Neural-network predictions for real and hypothetical materials (not first-principles results)

a-Te-Si-Ag (29 at.% Si and 19 at.% Ag, balance Te)
functional: ML-r2SCAN+rVV10
remark: a learned potential made the glass
Young's modulus of elasticity: 33 GPa

K<sub>2</sub>SrTl<sub>4</sub>VCl<sub>10</sub> (Immm, No. 71)
functional: ML-r2SCAN+U+rVV10
formation energy from the elements: -1.7 eV atom⁻¹

HfOsIrAl (F-43m)
functional: ML-r²SCAN
bulk modulus B<sub>0</sub>: 247 GPa

β-Al0.25In0.5Ga1.25O3/β-Sc2O3 on β-Al0.75Ga1.25O3(010)
functional: an ML model of a dielectric-dependent hybrid + SOC
remark: this method failed a lab check
valence band lineup (β-Al<sub>0.25</sub>In<sub>0.5</sub>Ga<sub>1.25</sub>O<sub>3</sub> measured from β-Sc<sub>2</sub>O<sub>3</sub>): 0.1 eV

Fd-3m LaPt2(111) on P42/nmc ZrO2(100)
functional: ML-r2SCAN+rVV10 with HSE06 band edges
remark: this method failed a lab check
φ<sub>Bn</sub>: 1.5 eV

Lu2Se3 (Ia-3), Pt on Se's site
functional: an ML model of the study of a defect (r2SCAN, against HSE06's band edges, with one trapped carrier's self-interaction removed)
remark: further charges may be stable
E<sub>f</sub>(defect) at E<sub>F</sub> = (E<sub>V</sub> + E<sub>C</sub>)/2 for the most favorable chemical potentials: 2.5 eV

Nb<sub>6</sub>FI<sub>9</sub> (P-1, No. 2)
functional: ML-r2SCAN+rVV10
predicted bandgap: 0.8 eV

Cs3Cd3TeSe5 (P-1)
functional: ML-r2SCAN+rVV10
effective mass of a hole (m*<sub>h</sub>): 2.7 m0

MgCu<sub>5</sub> (R32, No. 155)
functional: ML-MS2
formation energy from the elements: 0.0 eV atom⁻¹

Ca<sub>3</sub>SiO(001) (Pnma)/W(110) (Im-3m)
functional: ML-r2SCAN+rVV10
remark: this method failed a lab check
W<sub>sep</sub>: 1.9 J/m2

Mg<sub>8</sub>Nb<sub>5</sub>O<sub>16</sub> (P-1, No. 2)
functional: ML-r²SCAN
shear modulus of elasticity: 92 GPa

Si0.65625Ge0.34375/Si0.21875Ge0.78125 on Si0.125Ge0.875(001)
functional: ML-HSE06 + SOC
remark: this method failed a lab check
conduction band lineup (Si<sub>0.21875</sub>Ge<sub>0.78125</sub> measured from Si<sub>0.65625</sub>Ge<sub>0.34375</sub>): 0.5 eV